These calculated values have been blurred a little, so none is exact.

Approximate r²SCAN predicts the bulk-to-interface segregation energy ΔE_seg (In₀.₂₅Ga₀.₇₅As bulk reference) for C replacing As at the interface between In₀.₂₅Ga₀.₇₅As and the GaAs(001) substrate (0.78 x 10^14 cm^-2) to be about 0.1 eV.
Q: What is the approximate r²SCAN energy of segregation from the silicon interior to the interface for interfacial Na_i in Si₀.₅Ge₀.₅/Si(111) (1.95 x 10^14 cm^-2) (remark: the alloy is an ordered stand-in)? A: about -0.22 eV.
In the approximate r²SCAN description of Fe_Ga or Fe_In at the In₀.₂₅Ga₀.₇₅N/GaN(0001) interface (2.85 x 10^14 cm^-2) (remark: a nearly equal site gives another shift), the bulk-to-interface segregation energy ΔE_seg (In₀.₂₅Ga₀.₇₅N bulk reference) is 0.0 eV.
Method: approximate r²SCAN; property: bulk-to-interface segregation energy ΔE_seg (Al₀.₅Ga₀.₅As bulk reference); structure: Te replacing As at the interface between Al₀.₅Ga₀.₅As and the GaAs(001) substrate (1.56 x 10^14 cm^-2); value: 0.0 eV.
Method: approximate r²SCAN; property: bulk-to-interface segregation energy ΔE_seg (GaAs bulk reference); structure: the copper interstitial at the interface between Al₀.₅Ga₀.₅As and the GaAs(001) substrate (0.78 x 10^14 cm^-2); value: about -0.2 eV.
For the energy of segregation from the silicon interior to the interface of Zn substituting for Ge or Si at the Ge/Si(111) heterointerface (1.95 x 10^14 cm^-2), approximate HSE06 yields about -0.92 eV.
The table lists the approximate r²SCAN bulk-to-interface segregation energy ΔE_seg (In₀.₅Ga₀.₅As bulk reference) for Sb in place of As at the interface of In0.5Al0.5As on In0.5Ga0.5As(001) (1.44×10¹⁴ per cm²) as 0.0 eV.
For zinc incorporated on aluminum, gallium or indium sites at the interface between In₀.₅Al₀.₅As and the In₀.₅Ga₀.₅As(001) substrate (1.44 x 10^14 cm^-2), the approximate r²SCAN bulk-to-interface segregation energy ΔE_seg (In₀.₅Al₀.₅As bulk reference) is -0.10 eV.
